Predictions of a model fitted to DFT for materials that may not exist

ML-r²SCAN+rVV10 predicts that the (11-23) surface of CdTeS3 (space group R3c) has a surface energy of 0.44 J/m^2.
ML-r²SCAN+U predicts that a neutral missing oxygen atom (V_O) in YCo2Ga3Si2O12 (space group I41/acd, No. 142) (at the O-rich extreme) has an energy of formation of 5.37 eV.
ML-r²SCAN+rVV10 with HSE06 band edges gives rhombohedral Ni3Se2(01-12) on a tetragonal Pr2O2Te(102) substrate (remark: this method failed a lab check; 4f levels left out) a Schottky barrier to the conduction band of 1.96 eV.
an ML model of the study of adsorption in HSE06+D4 (starting from r²SCAN's structures) predicts that the (111) face of H2ZnGeS4 (space group I-42m, No. 121) has an energy of adsorption of NH3 from the D4-corrected HSE06 hybrid functional of -1.26 eV.
ML-r²SCAN predicts that amorphous B73Ca27 oxide (remark: a learned potential made the glass) has a static relative permittivity ε_r of 6.75.
ML-r²SCAN gives CdSc2O4 (space group Fd-3m, No. 227) a static ε_r of 15.0.
ML-r²SCAN with HSE06's shift gives 31.8Nb2O5-23.3Ta2O5-45ZrO2 glass (mol%) (remark: a learned potential made the glass; this method failed a lab check) an estimated Tauc optical gap of 4.36 eV.
ML-r²SCAN gives a-Al2O3 with a Mo3Nb metal gate (remark: a learned potential made the glass) an unrelaxed work of separation of 2.42 J/m^2.
ML-HSE predicts that BaMnP2O7 (space group P-1, No. 2) has an estimated bandgap energy of 5.62 eV.
ML-r²SCAN+rVV10 predicts that bilayer CrAgP2Se6 (remark: this method failed a lab check) has a work of adhesion (W_ad) of 0.262 J/m^2.
ML-r²SCAN predicts that a neutral O vacancy in Mg2B2O5 (space group P-1) (O-rich) has an energy of formation of 6.36 eV.
ML-r²SCAN gives the (102) surface of Hf5VRu4 (space group P4/mmm) a surface energy of 2.54 J/m^2.